{"compound": "amorphous Ta56Sr29Ti15 oxide", "method": "ML-r2SCAN with HSE06's shift", "remark": "a learned potential made the glass; this method failed a lab check", "estimated Tauc gap [eV]": 4.58}
{"compound": "amorphous 76.1SiO2·13.6B2O3·10.2BaO", "method": "ML-r2SCAN with HSE06's shift", "remark": "a learned potential made the glass; this method failed a lab check", "estimated Tauc gap [eV]": 7.01}
{"compound": "amorphous 55.4ZrO2·35.9HfO2·8.7Al2O3", "method": "ML-r2SCAN with HSE06's shift", "remark": "a learned potential made the glass; this method failed a lab check", "estimated Tauc gap [eV]": 5.24}
{"compound": "amorphous Zr70Te30 oxide", "method": "ML-r2SCAN with HSE06's shift", "remark": "a learned potential made the glass; this method failed a lab check", "estimated Tauc gap [eV]": 4.09}
{"compound": "amorphous Hf0.59Al0.41O0.718N0.718", "method": "ML-r2SCAN with HSE06's shift", "remark": "a learned potential made the glass; this method failed a lab check", "estimated Tauc gap [eV]": 3.55}
{"compound": "amorphous 67.8Y2O3·26.1SiO2·6.1K2O", "method": "ML-r2SCAN with HSE06's shift", "remark": "a learned potential made the glass; this method failed a lab check", "estimated Tauc gap [eV]": 5.42}
{"compound": "amorphous Ge9Sb29Se33S29", "method": "ML-r2SCAN with HSE06's shift", "remark": "a learned potential made the glass; this method failed a lab check", "estimated Tauc gap [eV]": 1.74}
{"compound": "amorphous B37Se63", "method": "ML-r2SCAN with HSE06's shift", "remark": "a learned potential made the glass; this method failed a lab check", "estimated Tauc gap [eV]": 2.53}
{"compound": "amorphous Si81Mg19 oxide", "method": "ML-r2SCAN with HSE06's shift", "remark": "a learned potential made the glass; this method failed a lab check", "estimated Tauc gap [eV]": 6.70}
{"compound": "amorphous Al52Ba40Ni8 oxide", "method": "ML-r2SCAN with HSE06's shift", "remark": "a learned potential made the glass; this method failed a lab check", "estimated Tauc gap [eV]": 4.64}
{"compound": "amorphous Li0.61Si0.26Ca0.13O0.731N0.15", "method": "ML-r2SCAN with HSE06's shift", "remark": "a learned potential made the glass; this method failed a lab check", "estimated Tauc gap [eV]": 4.96}
{"compound": "amorphous 62.4SiO2·27.4Ta2O5·10.2ZrO2", "method": "ML-r2SCAN with HSE06's shift", "remark": "a learned potential made the glass; this method failed a lab check", "estimated Tauc gap [eV]": 5.11}